These calculated values have been blurred a little, so none is exact

At the approximate HSE06 hybrid DFT level, La on the Hf site paired with interstitial H (La_Hf–H_i) in hafnium oxide (HfO2) [Pca21, no. 29] shows an association energy (neutral defects, positive = bound) of 5.2 eV.